compound  space group  system  method  result
Al12FeV  Amm2  (102) slab  ML-RPBE  adsorption energy of atomic sulfur at the GGA-RPBE level -1.96 eV
Y2MoO6  Ccce  (111) surface, from the bulk band edges  ML-DFT-HSE06  E_vac − E_VBM 7.25 eV
ZnLa4Si2GeS2O11  P2_1/c  -  ML-DFT-HSE06  electronic contribution to the dielectric constant 3.88
Ba4As2O  P2_1/m  (101) slab  an ML model of the study of adsorption in HSE06 (starting from r2SCAN's structures)  ΔE_H* (HSE06) -0.08 eV